Predictions of a model fitted to DFT (not first-principles results):

Q: What does ML-r2SCAN+rVV10 with HSE06 band edges give for kesterite-type Cu2ZnSnS4(001) on cubic Si(111)?
A: The barrier height for electrons going from the substrate to the film is 0.05 eV.

Task: estimate the ML-r2SCAN+rVV10 with HSE06 band edges result for B1 MgO(100) on emplectite BiCuS2(100), coincidence cell 2.
Answer: barrier height for electrons going from the substrate to the film 3.99 eV